{"compound": "calcium cadmium antimonide CaCd2Sb2", "space_group": "P-3m1", "method": "ML-DD-r2SCANH with spin-orbit coupling", "Eg^dir − Eg (DD-r2SCANH) [eV]": 0.029}
{"compound": "ordered Mg0.5Zn1.5Sb4SiBr8", "space_group": "Pmmm", "method": "ML-DD-r2SCANH with spin-orbit coupling", "Eg^dir − Eg (DD-r2SCANH) [eV]": 0.005}
{"compound": "Li12ZnI4O5", "space_group": "P-1", "method": "ML-DD-r2SCANH with spin-orbit coupling", "Eg^dir − Eg (DD-r2SCANH) [eV]": 0.007}
{"compound": "CdAlAsSe", "space_group": "R3m", "method": "ML-DD-r2SCANH with spin-orbit coupling", "Eg^dir − Eg (DD-r2SCANH) [eV]": 0.000}
{"compound": "MgCuPt2O6", "space_group": "Cm", "method": "ML-DD-r2SCANH with spin-orbit coupling", "Eg^dir − Eg (DD-r2SCANH) [eV]": 0.076}
{"compound": "Bi2ThO4Br2", "space_group": "I4/mmm", "method": "ML-DD-r2SCANH with spin-orbit coupling", "Eg^dir − Eg (DD-r2SCANH) [eV]": 0.202}
{"compound": "cesium vanadium tungsten oxide CsVWO6", "space_group": "C2/c", "method": "ML-DD-r2SCANH with spin-orbit coupling", "Eg^dir − Eg (DD-r2SCANH) [eV]": 0.045}
{"compound": "barium selenide Ba3Se4", "space_group": "C2/m", "method": "ML-DD-r2SCANH with spin-orbit coupling", "Eg^dir − Eg (DD-r2SCANH) [eV]": 0.062}
{"compound": "francium telluride Fr5Te3", "space_group": "I4/m", "method": "ML-DD-r2SCANH with spin-orbit coupling", "Eg^dir − Eg (DD-r2SCANH) [eV]": 0.119}
{"compound": "strontium zinc selenide SrZn4Se5", "space_group": "P3m1", "method": "ML-DD-r2SCANH with spin-orbit coupling", "Eg^dir − Eg (DD-r2SCANH) [eV]": 0.001}
{"compound": "Sr2Y2O5", "space_group": "P21/c", "method": "ML-DD-r2SCANH with spin-orbit coupling", "Eg^dir − Eg (DD-r2SCANH) [eV]": 0.006}
{"compound": "Rb2SiF6", "space_group": "Fm-3m", "method": "ML-DD-r2SCANH with spin-orbit coupling", "Eg^dir − Eg (DD-r2SCANH) [eV]": 0.000}
{"compound": "LiPWO6", "space_group": "Cm", "method": "ML-DD-r2SCANH with spin-orbit coupling", "Eg^dir − Eg (DD-r2SCANH) [eV]": 0.153}
{"compound": "Zn5In10Ge2Pb3O30", "space_group": "P1", "method": "ML-DD-r2SCANH with spin-orbit coupling", "Eg^dir − Eg (DD-r2SCANH) [eV]": 0.010}
{"compound": "Ba8Ti8O31(O2)", "space_group": "P1", "method": "ML-DD-r2SCANH with spin-orbit coupling", "Eg^dir − Eg (DD-r2SCANH) [eV]": 0.033}
{"compound": "Y5AsO9", "space_group": "P32", "method": "ML-DD-r2SCANH with spin-orbit coupling", "Eg^dir − Eg (DD-r2SCANH) [eV]": 0.072}
{"compound": "strontium niobium oxide SrNb2O6", "space_group": "Pbcn", "method": "ML-DD-r2SCANH with spin-orbit coupling", "Eg^dir − Eg (DD-r2SCANH) [eV]": 0.043}
{"compound": "lead calcium uranium oxide Pb2CaUO6", "space_group": "P21/c", "method": "ML-DD-r2SCANH with spin-orbit coupling", "Eg^dir − Eg (DD-r2SCANH) [eV]": 0.043}
{"compound": "PSeS", "space_group": "C2", "method": "ML-DD-r2SCANH with spin-orbit coupling", "Eg^dir − Eg (DD-r2SCANH) [eV]": 0.223}
{"compound": "ordered La2MgSi0.5Ge0.5O6", "space_group": "P21", "method": "ML-DD-r2SCANH with spin-orbit coupling", "Eg^dir − Eg (DD-r2SCANH) [eV]": 0.045}
{"compound": "calcium cerium hydride Ca3CeH9", "space_group": "P-3m1", "method": "ML-DD-r2SCANH with spin-orbit coupling", "Eg^dir − Eg (DD-r2SCANH) [eV]": 0.116}
{"compound": "Sc6TeO12", "space_group": "R-3", "method": "ML-DD-r2SCANH with spin-orbit coupling", "Eg^dir − Eg (DD-r2SCANH) [eV]": 0.088}
{"compound": "Tm2Be2Ag4Ge2S11", "space_group": "Pc", "method": "ML-DD-r2SCANH with spin-orbit coupling", "remark": "4f levels left out", "Eg^dir − Eg (DD-r2SCANH) [eV]": 0.057}
{"compound": "Li2ZrP3N7", "space_group": "P-1", "method": "ML-DD-r2SCANH", "Eg^dir − Eg (DD-r2SCANH) [eV]": 0.177}
{"compound": "calcium beryllium sulfide Ca2BeS3", "space_group": "Pnma", "method": "ML-DD-r2SCANH with spin-orbit coupling", "Eg^dir − Eg (DD-r2SCANH) [eV]": 0.000}
{"compound": "rubidium barium tungsten oxide RbBaWO6", "space_group": "Cc", "method": "ML-DD-r2SCANH with spin-orbit coupling", "Eg^dir − Eg (DD-r2SCANH) [eV]": 0.026}
{"compound": "AsOS", "space_group": "C2", "method": "ML-DD-r2SCANH with spin-orbit coupling", "Eg^dir − Eg (DD-r2SCANH) [eV]": 0.268}
{"compound": "Pr2PdO4Cl2", "space_group": "I4/mmm", "method": "ML-DD-r2SCANH with spin-orbit coupling", "remark": "4f levels left out", "Eg^dir − Eg (DD-r2SCANH) [eV]": 0.155}
{"compound": "potassium lithium hafnium fluoride KLiHfF6", "space_group": "P21", "method": "ML-DD-r2SCANH", "Eg^dir − Eg (DD-r2SCANH) [eV]": 0.012}
{"compound": "TlBaAsO4", "space_group": "P212121", "method": "ML-DD-r2SCANH with spin-orbit coupling", "Eg^dir − Eg (DD-r2SCANH) [eV]": 0.053}
{"compound": "strontium actinium oxide Sr9Ac2O12", "space_group": "P-3m1", "method": "ML-DD-r2SCANH with spin-orbit coupling", "Eg^dir − Eg (DD-r2SCANH) [eV]": 0.012}
{"compound": "cadmium vanadium oxide CdV2O6", "space_group": "Pbcn", "method": "ML-DD-r2SCANH with spin-orbit coupling", "Eg^dir − Eg (DD-r2SCANH) [eV]": 0.033}